Estimates for ideal, clean interfaces

tetragonal ZnP2(001) on tetragonal BaWO4(001) was studied in estimated r2SCAN+rVV10, where its work of separation (WoS) equals 0.51 J/m2.
body-centered tetragonal In(101) on kagome CoSn(10-10) was studied in estimated r2SCAN+rVV10, where its work of separation (WoS) equals 1.92 J/m2.
Within estimated r2SCAN+rVV10, Pnma PtSi(011) on Fmmm Cs2P3(111) (remark: this method failed a lab check: work of separation) is found to have a work of separation (WoS) of 0.8 J/m2.
Within estimated r2SCAN+rVV10, Fm-3m Ni(110) on I-42d CdGeAs2(110) (remark: this method failed a lab check: work of separation) is found to have a work of separation (WoS) of 2.7 J/m2.
Pm-3m RuAl(100) on P-3m1 La2O2S(0001) was studied in estimated r2SCAN+rVV10 (remark: this method failed a lab check: work of separation), where its work of separation (WoS) equals 1.89 J/m2.
hexagonal Dy(10-10) on α-Ta(110) was studied in estimated r2SCAN+rVV10, where its work of separation (WoS) equals 2.99 J/m2.
Fm-3m MgS(100) on R-3m B6O(01-12) was studied in estimated r2SCAN+rVV10, where its work of separation (WoS) equals 1.59 J/m2.
orthorhombic Co2Si(001) on CsCl-type NdHg(111) was studied in estimated r2SCAN+rVV10, where its work of separation (WoS) equals 2.78 J/m2.
cubic LaRu2(110) on cubic La2Hf2O7(110) was studied in estimated r2SCAN+rVV10 (remark: this method failed a lab check: work of separation), where its work of separation (WoS) equals 1.34 J/m2.
R-3c CaCO3(10-14) on Pnma Sr2Si(001) was studied in estimated r2SCAN+rVV10, where its work of separation (WoS) equals 0.81 J/m2.
Within estimated r2SCAN+rVV10, α-Ta(110) on perovskite Ti3AlN(110) is found to have a work of separation (WoS) of 4.43 J/m2.
P4/mmm PdHg(101) on I4/mmm Bi2O2Se(101) was studied in estimated r2SCAN+rVV10 (remark: this method failed a lab check: work of separation), where its work of separation (WoS) equals 0.72 J/m2.